A fitted model's guesses (not calculations):

[ML-DFT-HSE06] Ta2Sn4Te3S3 (Imm2, orthorhombic): predicted band gap = 0.00 eV
[an ML model of a learned potential] non-crystalline Al28Sr9.5Mg5.6O57: density = 3.28 g/cm³
[ML-DFT-r2SCAN] TiIrSb (F-43m, cubic), T = 300 K: isotopically pure lattice thermal conductivity = 22.7 W/(m K)
[ML-DFT-r2SCAN] Mg2NbN3 (P21/c, monoclinic), (010) face, from the bulk band edges: ionization energy = 4.44 eV